# A fitted model's guesses for materials that may not exist (not first-principles results)

Compound & Symmetry & Method & Conduction-band spin splitting [meV] \\
\hline
Zr$_3$O$_4$NF & Amm2 & ML-r2SCAN with spin–orbit coupling & 0.0 \\
Pb3BCNCl2 & Pnma & ML-r2SCAN with spin–orbit coupling & 0.0 \\
K$_2$(NO$_3$)(N$_3$) & Pca2$_1$ & ML-r2SCAN with spin–orbit coupling & 0.0 \\
triclinic K₂Ce₂US₆ & No. 1 & ML-r2SCAN with spin–orbit coupling & 6.3 \\
C$_{28}$H$_{26}$N$_4$NiO$_4$ & P-1 & ML-r2SCAN with spin–orbit coupling & 0.0 \\
CsCaTaS4 & P21/m & ML-r2SCAN with spin–orbit coupling & 0.0 \\
Sr$_2$ClF$_3$ & R-3m & ML-r2SCAN with spin–orbit coupling & 0.0 \\
Rb$_2$ZrCl$_6$ & Fm-3m & ML-r2SCAN with spin–orbit coupling & 0.0 \\